orthorhombic Sr2AgCu in Amm2 | ML-r²SCAN | ε2^inter(1.25 eV): 18.0